Estimates for ideal, clean interfaces

| Formula | Method | Remark | Interfacial work of separation [J/m2] |
|---|---|---|---|
| CaMoO₄(112)–Al(001) interface | ML-predicted r²SCAN+rVV10 | this method failed a lab check: a work of adhesion's change between two substrates | 0.67 |
| P21/m HfTe3(001) on P63/m Ba4Ta2O9(10-10) | ML-predicted r²SCAN+rVV10 | this method failed a lab check: work of separation | 0.3 |
| trigonal Ti₃O(0001)/L12 Ni₃Si(111) | ML-predicted r²SCAN+rVV10 | - | 5.3 |
| fcc Ni(111)/tetragonal Ta₂Si(211) | ML-predicted r²SCAN+rVV10 | - | 4.64 |
| hexagonal Be(0001)/B20 PdGa(100) | ML-predicted r²SCAN+rVV10 | - | 2.42 |
| RuO₂(101)–In(101) interface | ML-predicted r²SCAN+rVV10 | this method has passed no lab check, and failed one on pairs that react | 1.58 |
| hexagonal HfB₂(112̄0)/CsCl-type NdCd(100) | ML-predicted r²SCAN+rVV10 | - | 3.49 |
| orthorhombic CuTe(001)/fcc Th(100) | ML-predicted r²SCAN+rVV10 | - | 1.78 |
| orthorhombic AgCuS(010)/fluorite CaF₂(110) | ML-predicted r²SCAN+rVV10 | - | 0.27 |
| fcc Cu(100)/CsCl-type NdZn(111) | ML-predicted r²SCAN+rVV10 | - | 2.68 |
| cubic LaPt₂(111)/trigonal La₂O₂S(0001) | ML-predicted r²SCAN+rVV10 | this method failed a lab check: work of separation | 1.22 |
| R-3c LaCuO3(01-12) on Cmmm BiTi8O7(010) | ML-predicted r²SCAN+rVV10 | - | 4.81 |